Ni(111) on ZnAs(001) | ML-r2SCAN+rVV10 with HSE06 band edges (remark: this method failed a lab check) | electron barrier: 0.76 eV
Y5ScMg6 (space group Immm) | ML-r²SCAN | predicted band gap: 0.00 eV
GeSe(001)/K2Pt(111) interface | ML-r2SCAN+rVV10 (remark: this method failed a lab check) | work of separation: 0.56 J/m²
HgCuZnP2SO9 (space group P1) | ML-PBEsol+U (remark: without LO-TO splitting) | highest zone-center phonon: 1250 cm⁻¹